# A fitted model's guesses (not simulated directly)

| compound | space group | system | functional | remark | result |
|---|---|---|---|---|---|
| Ag(001) on MoSi-ended Mo5Si3(110) (W5Si3 structure) | - | - | ML-r2SCAN+rVV10 | this method failed a lab check | work of separation 2.54 J/m² |
| Tl2GeSe3 | P-1 | - | ML-r2SCAN and r2SCAN+rVV10 | - | electronic permittivity 8.3 |
| BaWO4 (101) (I4_1/a)/Rb2S (110) (Fm-3m) interface | - | - | ML-r2SCAN+rVV10 with HSE06 band edges | - | valence offset (film less substrate) -2.92 eV |
| Ca5Al4Si13O37 | P4/ncc | - | ML-r2SCAN0 | - | electronic permittivity 2.44 |
| RhB | Cmcm | - | ML-r²SCAN | - | phonon-limited resistivity at 300 K 9.6 μΩ cm |
| Sb2AsS2 (20-1) (C2/m)/Ba2MgWO6 (110) (Fm-3m) interface | - | - | ML-r2SCAN+rVV10 with HSE06 band edges | - | valence offset (film less substrate) 3.28 eV |
| Ho | P6_3/mmc | Sb in dilute solid solution | ML-r²SCAN | - | heat of solution from its element -2.12 eV |
| BaTiO3/K0.5Ag0.5SbO3 on Ba0.5Sr0.5TiO3(001) | - | - | an ML model of a dielectric-dependent hybrid with spin–orbit coupling | this method failed a lab check | electron barrier from the first layer into the second -1.90 eV |
| Nb2TeS2 | R-3m | (0001) face | ML-r2SCAN+rVV10 | - | work function 5.35 eV |
| Hf6V2CrTe12Se | Cmcm | - | ML-r²SCAN | - | plasma frequency 1.34 eV |
| CsRb4NaSb2 | P-6m2 | - | ML-r2SCAN+rVV10 | - | hole mass 2.87 m_e |
| Li3GaF6 | P2_1/c | (100) face, from the bulk band edges | ML-HSE06 | - | ionization energy 10.84 eV |